Q: What does ML-r²SCAN give for NiNb2Si (P4/mmm, tetragonal)?
A: The interband imaginary permittivity ε″ at 1.5 eV is 27.0.

Q: What does ML-r²SCAN give for BaLa5Mg6 (Cmmm)?
A: The energy of the lowest plasmon mode is 10.0 eV.

Task: estimate the ML-r²SCAN result for ZnMgYCa (P4mm, tetragonal).
Answer: magnetic moment per atom 0.002 μB per atom

Q: What does ML-r²SCAN give for Zn3PdRh2 (Cmmm, orthorhombic)?
A: The reflectivity at 633 nm is 53.3 %.

Task: estimate the ML-r²SCAN result for AlZn5Mg6 (Immm, orthorhombic).
Answer: atomization energy per atom with SOC 1.83 eV per atom

Q: What does ML-r²SCAN give for Nb2GaN (R-3m)?
A: The Poisson's ratio σ is 0.327.

Task: estimate the ML-r2SCAN shifted to the HSE06 gap+SOC result for TiUAg2O6 (R3, rhombohedral).
Answer: ideal solar cell efficiency for a 0.5 μm thick absorber with direct absorption only 4.6 %

Task: estimate the ML-r2SCAN+rVV10 shifted to the HSE06 gap result for P10H10Cl2Co2O4 (P2_1/c, monoclinic).
Answer: n(0) 2.09